Estimates, from a fitted model

ML-estimated highest zone-center phonon frequency [cm⁻¹]
In43W4Yb6 190
BN0.65P0.35 1100
Zn4Se7 250
Bi2CoGaO6 710
Mg0.45Mn0.55Se1.95 290
NaCuAs 240
Ba2FeGdO5 700
La2ZnSnO6 660
K3NaIr2O8 770
Pr2SeO6 820
MgMn2F6 520
HfGeS4 430
Rb3GaCl6 320
Ba0.2La0.8CoO3 680
N(ClO3)3 1600
Sn3SbO5F 750
Ga2HB3O8 2300
SrPb2OsO6 730
LiV3S8 500